Surrogate-model predictions

formula & symmetry & case & functional & remark & result \\
\hline
diamond-cubic Ge & - & Sn-on-Ge substitution paired with interstitial N at nearest-neighbour distance & surrogate HSE06 & - & pair binding energy at total charge -1 0.08 eV \\
bixbyite In2O3 & - & +2 state of the interstitial Sn atom & ML-r2SCAN & - & migration enthalpy 1.37 eV \\
zinc-blende ZnTe & - & nearest-neighbor pair of a Cr_i interstitial and an Al atom occupying a Zn site & ML-predicted HSE06 & shallow levels aren't counted & +2/+1 level relative to the VBM 0.51 eV \\
3C-GaP & - & S-on-P substitution adjacent to Se occupying one P site & ML-estimated HSE06 & - & binding energy with the Fermi level at the conduction band's bottom -0.23 eV \\
4H-SiC & P63mc & Nb on C's site next to vanadium (V, which isn't a vacancy) on Si's site & ML-estimated HSE06 hybrid DFT & - & E_bind for Nb_{C}^{•} + vanadium_{Si}^{•} → (Nb_{C}-vanadium_{Si})^{••} (> 0 is attractive) 0.68 eV \\
wurtzite AlN & - & first-neighbour pair formed by a single As atom replacing N and the V_N defect & ML-predicted HSE06 & - & association energy for As_N(0) + v_N(0) → As_N–v_N(0) 0.94 eV \\
α-Al2O3 & - & one Ca atom in place of a host Al atom immediately neighbouring the B-on-Al substitution & ML-predicted HSE06 & - & binding energy (attraction positive) for B_Al(+1) + Ca_Al(+1) → B_Al–Ca_Al(+2) 0.78 eV \\
β-Ga2O3 & - & Be_Ga-N_i pair & ML-HSE06 & shallow levels aren't counted & +1/0 level relative to the VBM 2.09 eV \\